Estimates, from a fitted model

For each compound: ML-estimated melting point T_m [K]; ML-estimated room-temperature thermal conductivity [W/(m K)]
Rb2Ti(PS3)2 862, 0.88
VSrKS4 1128, 1.27
NdH0.92Br1.92Cl0.08 1008, 1.66
Ru2AlTm6 1380, 2.26
AuLu2 1673, 14.6
K2LiSb 958, 1.60
BiYbO3 1882, 2.38
Al3Sr8 920, 0.85
Zn0.38Sr0.62F2 1278, 2.07
RuSmK2I9 670, 0.431
Ga2CaGeSe6 1097, 0.82
K0.2Rb0.8F 1018, 1.46
CaKPdF6 (space group P321) 1005, 1.78
Tl3NdTe6 899, 1.26
Mn0.56SSn0.44 1183, 1.17
La0.91Al0.09H3 1257, 3.29